# Neural-network predictions for known or invented materials (not calculations)

With ML-HSE06 hybrid DFT, we obtain for a zirconium-on-lutetium substitution (Zr_Lu) in ErLu2O4Cl [No. 123] (remark: further charges may be stable; 4f levels left out) a (0/−1) charge transition level above the VBM of 5.52 eV.

Calculations on a nitrogen monovacancy (V_N) in yttrium cobalt hafnium nitride (YCoHfN3) [No. 20] with ML-HSE06 hybrid DFT (remark: further charges may be stable) yield a (0/−1) charge transition level above the VBM of 1.34 eV.

Calculations on an Ag antisite on the Be site in AgBeP [P4/nmm] with ML-r2SCAN with HSE06 band edges (remark: further charges may be stable) yield a (0/−1) charge transition level above the VBM of 0.00 eV.

With ML-HSE06 hybrid DFT, we obtain for a barium-on-lanthanum substitution (Ba_La) in X1-La2SiO5 (remark: further charges may be stable) a (0/−1) charge transition level above the VBM of 0.81 eV.

Calculations on a magnesium-on-arsenic substitution (Mg_As) in SrLaAsSe [No. 160] with ML-r2SCAN+rVV10 with HSE06 band edges (remark: further charges may be stable) yield a (0/−1) charge transition level above the VBM of 1.17 eV.

With ML-r2SCAN with HSE06 band edges, we obtain for a nitrogen-on-oxygen substitution (N_O) in tetragonal Ba2MgSi2O7 (remark: further charges may be stable) a (0/−1) charge transition level above the VBM of 2.60 eV.

Calculations on antisite antimony on the yttrium sublattice (Sb_Y) in YSbO4 [No. 2] with ML-r2SCAN with HSE06 band edges (remark: further charges may be stable) yield a (0/−1) charge transition level above the VBM of 4.15 eV.

Calculations on a lithium-on-zinc substitution (Li_Zn) in Zn5Te4Se [No. 44] with ML-DD-RSH-CAM (remark: further charges may be stable) yield a (0/−1) charge transition level above the VBM of 0.03 eV.

Calculations on an oxygen monovacancy (V_O) in magnesium palladium titanium oxide (MgPdTi2O6) [No. 65] with ML-r2SCAN with HSE06 band edges (remark: further charges may be stable) yield a (0/−1) charge transition level above the VBM of 1.88 eV.

Calculations on an iodine-on-sulfur substitution (I_S) in GeS2 [No. 14] with ML-HSE06 hybrid DFT (remark: further charges may be stable) yield a (0/−1) charge transition level above the VBM of 2.27 eV.

Calculations on an antimony-on-germanium substitution (Sb_Ge) in GeS [No. 62] with ML-HSE06 hybrid DFT (remark: further charges may be stable) yield a (0/−1) charge transition level above the VBM of 1.38 eV.

Calculations on a potassium monovacancy (V_K) in Cs4K3ErSnP2O12 [No. 164] with ML-r2SCAN with HSE06 band edges (remark: further charges may be stable; 4f levels left out) yield a (0/−1) charge transition level above the VBM of 1.27 eV.

Calculations on a lithium-on-magnesium substitution (Li_Mg) in MgTi2O2(PO4)2 [No. 14] with ML-DD-RSH-CAM (remark: further charges may be stable) yield a (0/−1) charge transition level above the VBM of 2.40 eV.

With ML-r2SCAN+rVV10 with HSE06 band edges, we obtain for a niobium-on-phosphorus substitution (Nb_P) in copper phosphide (CuP10) [No. 2] (remark: further charges may be stable) a (0/−1) charge transition level above the VBM of 1.16 eV.

With ML-r2SCAN with HSE06 band edges, we obtain for interstitial N in C30H22N6 [P-1] (remark: further charges may be stable) a (0/−1) charge transition level above the VBM of 2.29 eV.

Calculations on a niobium-on-silicon substitution (Nb_Si) in SiP2O7 [No. 176] with ML-r2SCAN with HSE06 band edges (remark: further charges may be stable) yield a (0/−1) charge transition level above the VBM of 5.66 eV.